Estimates, from a fitted model

For each compound: ML-estimated band gap [eV]; ML-estimated bulk modulus B [GPa]; ML-estimated formation enthalpy [eV/atom]; ML-estimated highest optical mode frequency [cm^-1]; ML-estimated total thermal conductivity [W/(cm K)]
Te2SbS1.8Se0.2I3 1.31, 15.7, -0.13, 354, 0.0053
cesium rubidium tin iodide Cs0.26Rb0.74SnI3 1.52, 12.7, -0.99, 114, 0.0030
barium zinc oxide Ba0.9Zn0.1O2 3.60, 77, -2.12, 867, 0.014
Si3.76Ge0.24P2.65 1.37, 65, -0.19, 531, 0.09
CsTbGeSe4 2.24, 21.6, -1.33, 292, 0.0079
Bi3ClSe4 0.81, 35.2, -0.43, 193, 0.0061
magnesium lithium hydride MgLiH3 4.89, 41.0, -0.32, 1346, 0.065
Eu4As1.6Sb0.4O 0.75, 54, -1.86, 275, 0.013